Approximate values from a learned model for materials that may not exist (not calculations).

ML-G0W0 with spin-orbit coupling run on Zr12O23 [P1] finished: estimated band gap = 2.53 eV
ML-HSE06 run on Rb2MgZnF6 [R-3m] finished: estimated band gap = 7.95 eV
ML-HSE06 run on Sr13Nb4O23 [C2] finished: estimated band gap = 4.68 eV
ML-HSE06 run on Rb2Sr3Cr4Te4O24 [R-3] finished: estimated band gap = 3.57 eV
ML-HSE06 run on MgZn2Cr3Sn6Pt27 [P4/mmm] finished: estimated band gap = 0.00 eV
ML-HSE06 run on YAs3N6 [Fdd2] finished: estimated band gap = 3.59 eV
ML-HSE06 run on AgAs15Si16Te48 [R3] finished: estimated band gap = 0.77 eV
ML-HSE06 run on CuMn6O13 [P-1] finished: estimated band gap = 2.51 eV